# Estimates from a network trained on simulations (not calculations)

SnTiV2O6 (P1, No. 1) / ML-r²SCAN+U and HSE06 / max. longitudinal piezo coefficient d 9.5 pC/N